Machine-learning estimates, not calculations

Fm3̄m Au(110) on a P6₃/mmc Ti₃Al(101̄0) substrate by ML-estimated r2SCAN+rVV10 -> ideal work of separation 3.87 J/m²
I4/mcm TiSb₂(110) on a Fd3̄m LaPt₂(111) substrate by ML-estimated r2SCAN+rVV10 -> ideal work of separation 2.9 J/m²
Pm3̄n Mo₃Ga(110) on a P6₃/mmc Cr₂AlC(0001) substrate by ML-estimated r2SCAN+rVV10 -> ideal work of separation 5.14 J/m²
P6/mmm TaB₂(101̄1) on a P6₃/mmc Li₃As(0001) substrate by ML-estimated r2SCAN+rVV10 (remark: this method failed a lab check: work of separation) -> ideal work of separation 1.18 J/m²
Im3̄m Li(110) on a Pmc2₁ AlInN₂(010) [wurtzite (10-10)] substrate by ML-estimated r2SCAN+rVV10 (remark: this method failed a lab check: work of separation) -> ideal work of separation 2.09 J/m²
P4₁32 Ta₃Al₂C(110) on a Fm3̄m Cs₂PtCl₆(110) substrate by ML-estimated r2SCAN+rVV10 (remark: this method failed a lab check: work of separation) -> ideal work of separation 1.6 J/m²
C2/m CuAl(001) on a Pm3̄m FeRh(110) substrate by ML-estimated r2SCAN+rVV10 -> ideal work of separation 3.14 J/m²
I4/mmm La2BiO2(103) on Pm-3m LaZn(100) by ML-estimated r2SCAN+rVV10 -> ideal work of separation 1.46 J/m²
Pm3̄m LaPd₃(111) on a Fm3̄m CoSi₂(111) substrate by ML-estimated r2SCAN+rVV10 -> ideal work of separation 2.65 J/m²
P63/mmc Mg(10-10) on R-3m KHoS2(0001) by ML-estimated r2SCAN+rVV10 (remark: this method failed a lab check: work of separation) -> ideal work of separation 0.2 J/m²
P4/nmm TmOI(001) on an I4/mmm Dy₂O₂Te(103) substrate by ML-estimated r2SCAN+rVV10 -> ideal work of separation 0.35 J/m²
Fm-3m PrH2(111) on Pm-3m SrMg(110) by ML-estimated r2SCAN+rVV10 -> ideal work of separation 0.94 J/m²
Fm-3m InTe(111) on R-3m Sb2Te2Se(0001) by ML-estimated r2SCAN+rVV10 (remark: this method failed a lab check: work of separation) -> ideal work of separation 0.44 J/m²
P6₃/mmc Ti₂AlN(0001) on an I4/m Zr₅Te₄(100) substrate by ML-estimated r2SCAN+rVV10 -> ideal work of separation 2.03 J/m²
P6₃/mmc Zr₃Al₃C₅(0001) on a Fm3̄m GeTe(110) substrate by ML-estimated r2SCAN+rVV10 (remark: this method failed a lab check: work of separation) -> ideal work of separation 1.62 J/m²
Pm-3m ZrRh3(110) on P63/mmc La(0001) by ML-estimated r2SCAN+rVV10 -> ideal work of separation 4.33 J/m²
Fm3̄m VN(100) on a Fm3̄m Rh(100) substrate by ML-estimated r2SCAN+rVV10 -> ideal work of separation 3.23 J/m²
Pm3̄m MgAu(100) on a P6₃/m Nb₃S₄(112̄0) substrate by ML-estimated r2SCAN+rVV10 -> ideal work of separation 1.24 J/m²
Pbcm CaNb₂O₄(100) on a Fd3̄m CoAl₂O₄(100) substrate by ML-estimated r2SCAN+rVV10 -> ideal work of separation 1.8 J/m²
Fdd2 Y₃Ge₅(001) on a Pm3̄m ScPd₃(100) substrate by ML-estimated r2SCAN+rVV10 -> ideal work of separation 3.69 J/m²
Pm3̄m TmIn₃(111) on a P6₃/mmc Er(0001) substrate by ML-estimated r2SCAN+rVV10 -> ideal work of separation 2.45 J/m²
Pm3̄m YbIn(100) on an I4/mcm Ta₂B(101) substrate by ML-estimated r2SCAN+rVV10 -> ideal work of separation 3.28 J/m²
P6₃/mmc AuSn(101̄1) on a P6₃/mmc Lu(0001) substrate by ML-estimated r2SCAN+rVV10 -> ideal work of separation 3.15 J/m²
Fm3̄m Ag(100) on a Cmc2₁ Rb₂Se₃(010) substrate by ML-estimated r2SCAN+rVV10 (remark: this method failed a lab check: work of separation) -> ideal work of separation 0.52 J/m²